Values estimated by a neural network.

Calculations on amorphous Ta14.8Te12.1Nb3.3O69.7 with ML-r2SCAN (remark: a learned potential made the glass) yield a static dielectric constant of 21. Calculations on amorphous Ge19.1Ta12.2O68.7 with ML-r2SCAN (remark: a learned potential made the glass) yield a static dielectric constant of 10. Calculations on amorphous SbS (atomic ratio Sb:S = 58:42) with ML-r2SCAN (remark: a learned potential made the glass) yield a static dielectric constant of 29. Calculations on amorphous Al70Hf23Ti7 oxide with ML-r2SCAN (remark: a learned potential made the glass) yield a static dielectric constant of 12.